Per our discussion, ytterbium palladium fluoride (YbPd2F) has an ML-estimated specific electrical resistance of 19.1 μΩ·cm.
Sample: Ca2HI3. Known ML-estimated energy of formation: -1.54 eV per atom.
lithium calcium titanium nitride (Li6CaTiN4) is characterized by a room-temperature ML-estimated band gap of 2.98 eV.
The tabulated ML-estimated volume per atom of In7Os3 is 20 Å³ per atom.